ML estimates for real and hypothetical materials (not first-principles results).

Antisite As on the Al sublattice in Al$_{2}$GaAs$_{3}$ in Cm, monoclinic was studied in ML-HSE06 (remark: further charges may be stable), where its transition level above valence band (+1/0) equals 1.03 eV. F on the O site in Ta$_{6}$Sr$_{3}$Si$_{4}$O$_{26}$ in P$\bar{6}$2m, hexagonal was studied in ML-HSE06 (remark: further charges may be stable), where its transition level above valence band (+1/0) equals 4.75 eV. Ta on Mg's site in CdMg3Se4 in P-43m was studied in ML-HSE06 (remark: further charges may be stable), where its transition level above valence band (+1/0) equals 2.63 eV. Within ML-r²SCAN+rVV10 with HSE06 band edges, O on the Sb site in CdKSb in P4/nmm, tetragonal (remark: further charges may be stable) is found to have a transition level above valence band (+1/0) of 0.30 eV. Interstitial H in MoSeO in P$\bar{3}$m1, trigonal was studied in ML-DD-RSH-CAM (remark: further charges may be stable), where its transition level above valence band (+1/0) equals 1.00 eV. Within ML-HSE06, a Sc vacancy in ordered In$_{0.75}$Sc$_{0.25}$N in Cm, monoclinic (remark: further charges may be stable) is found to have a transition level above valence band (+1/0) of 1.43 eV. Within ML-r²SCAN+rVV10 with HSE06 band edges, interstitial Sb in KGeSb in R$\bar{3}$m, rhombohedral (remark: further charges may be stable) is found to have a transition level above valence band (+1/0) of 0.12 eV. Si on Ag's site in AgAlSeS in Pmm2 was studied in ML-r²SCAN+rVV10 with HSE06 band edges (remark: further charges may be stable), where its transition level above valence band (+1/0) equals 1.62 eV. Interstitial H in Ta$_{2}$BaS$_{6}$ in C2/m, monoclinic was studied in ML-DD-RSH-CAM (remark: further charges may be stable), where its transition level above valence band (+1/0) equals 1.84 eV. Within ML-r²SCAN+rVV10 with HSE06 band edges, F on S's site in BaLu2S4 in Cmcm (remark: further charges may be stable) is found to have a transition level above valence band (+1/0) of 2.15 eV. Within ML-r²SCAN with HSE06 band edges, interstitial Ca in Y$_{2}$CaSe$_{4}$ in Pnma, orthorhombic (remark: further charges may be stable) is found to have a transition level above valence band (+1/0) of 2.09 eV. N on the C site in tin carbide in F$\bar{4}$3m, cubic was studied in ML-r²SCAN with HSE06 band edges (remark: further charges may be stable), where its transition level above valence band (+1/0) equals 1.03 eV. Within ML-r²SCAN+rVV10 with HSE06 band edges, interstitial Mg in ThMg16Zn7S25 in R3 (remark: further charges may be stable) is found to have a transition level above valence band (+1/0) of 3.42 eV. Al on Be's site in BeGeP2 in I-42d was studied in ML-r²SCAN with HSE06 band edges (remark: further charges may be stable), where its transition level above valence band (+1/0) equals 1.57 eV. Sn on Ga's site in ZnGa4As4S in R3m was studied in ML-HSE06 (remark: further charges may be stable), where its transition level above valence band (+1/0) equals 1.46 eV. Zr on the Pr site in praseodymium oxybromide in P4/nmm, tetragonal was studied in ML-r²SCAN+rVV10 with HSE06 band edges (remark: further charges may be stable; 4f levels left out), where its transition level above valence band (+1/0) equals 4.04 eV.